Within ML-r²SCAN, V3Rh2 in I4/mmm, tetragonal is found to have a modulus of elasticity in shear of 73 GPa.